Output of a DFT surrogate

We ran ML-r²SCAN+rVV10 with HSE06 band edges on an orthorhombic MgTe2O5(110)/orthorhombic BiGaO3(010) heterostructure and found that its ΔEv (film relative to the substrate) is 0.03 eV.
We ran ML-r²SCAN+rVV10 with HSE06 band edges on a tetragonal CdSnP2(101)/tetragonal CdZnTe2(001) [zincblende (100)] heterostructure and found that its ΔEv (film relative to the substrate) is -0.17 eV.
When a monoclinic Nb2O5(111)/rhombohedral Al2O3(01-12) heterostructure is calculated with ML-r²SCAN+rVV10 with HSE06 band edges, the ΔEv (film relative to the substrate) is 0.13 eV.
When an orthorhombic BaNb2O6(010)/rhombohedral MgTiO3(01-12) heterostructure is calculated with ML-r²SCAN+rVV10 with HSE06 band edges, the ΔEv (film relative to the substrate) is -0.12 eV.
We ran ML-r²SCAN+rVV10 with HSE06 band edges on P-3m1 CaCd2P2(0001) on R3m MoS2(0001) and found that its ΔEv (film relative to the substrate) is 0.94 eV.
We ran ML-r²SCAN+rVV10 with HSE06 band edges on a tetragonal ZnF2(101)/cubic KMgH3(100) heterostructure and found that its ΔEv (film relative to the substrate) is -3.29 eV.
When a monoclinic PaOBr3(001)/orthorhombic SrBi2Ta2O9(100) heterostructure is calculated with ML-r²SCAN+rVV10 with HSE06 band edges, the ΔEv (film relative to the substrate) is 0.85 eV.
When a cubic NaBr(100)/cubic Cu2O(111) heterostructure is calculated with ML-r²SCAN+rVV10 with HSE06 band edges, the ΔEv (film relative to the substrate) is -2.50 eV.